Estimated by a model fitted to DFT

compound, theory, work of separation [J/m²]
Fm3̄m HfB₁₂(111)/P3̄m1 Ti₂O(0001), ML-predicted r2SCAN+rVV10, 8.82
Fd-3m Si(110) on I-42d ZnSnP2(100), ML-predicted r2SCAN+rVV10, 1.61
P2/c LuTaO₄(010)/Fm3̄m HgF₂(111), ML-predicted r2SCAN+rVV10, 1.38
Pm3̄n Nb₃Sn(100)/P4₂/mnm V₈N(110), ML-predicted r2SCAN+rVV10, 4.36